# Output of a DFT surrogate for materials that may not exist (not simulated directly)

La3MnAl3Ge2 (P-62m), (11-22) surface | ML-RPBE | adsorption energy of OH by RPBE -1.70 eV
Cs3InO3 (P213, No. 198), (1 0 0) surface plane | ML-r²SCAN+rVV10 | surface energy 0.41 J/m²